These calculated values have been blurred a little, so none is exact

BAs in F-43m, Hf interstitial, q = +2, zinc-blende / approximate r2SCAN / long-range migration barrier (in all three dimensions) 2.46 eV
WSe2, +1 state of Ti in interstitial configuration, bulk 2H, unpaired electrons: 3 / approximate HSE06 / diffusion barrier (within the (0 0 1) plane) 0.62 eV
bcc Ta, Zn substituting Ta and migrating via a Ta vacancy / approximate r2SCAN / energy barrier for diffusion (excluding formation) (in all three dimensions) 1.26 eV
ZrO2 in P21/c, vanadium migration by the interstitial mechanism, monoclinic, charge +5 / approximate DFT-HSE06 / migration barrier height along [1 0 1] 2.41 eV